Rough figures, taken from calculations and perturbed at random.

The approximate HSE06 hybrid DFT number for the association energy for neutral defects (positive = bound) of a Sb–As defect pair (Sb_Ge–As_Ge) in argutite (GeO2) is 1.04 eV.
Within approximate HSE06 hybrid DFT, the association energy for neutral defects (positive = bound) for a Si–Mg defect pair (Si_B–Mg_B) in cubic BN comes to about 6.11 eV.
Going by approximate HSE06 hybrid DFT, the association energy for neutral defects (positive = bound) for a Nb–F defect pair (Nb_Mo–F_S) in 2H-MoS2 should be about 1.32 eV.
If you need the association energy for neutral defects (positive = bound) for an O–S defect pair (O_i–S_C) in 4H-SiC, approximate HSE06 hybrid DFT gives about 2.61 eV.
If approximate HSE06 hybrid DFT is used for a N–Fe defect pair (N_O–Fe_Ga) in monoclinic Ga2O3, the resulting association energy for neutral defects (positive = bound) is 0.40 eV.
Approximate HSE06 hybrid DFT association energy for neutral defects (positive = bound) for an yttrium–oxygen divacancy (V_Y–V_O) in cubic Y2O3 (Ia-3, #206): 6.24 eV.
For a vacancy–Na defect pair (V_O–Na_Mg) in MgO, the approximate HSE06 hybrid DFT association energy for neutral defects (positive = bound) is 4.74 eV.
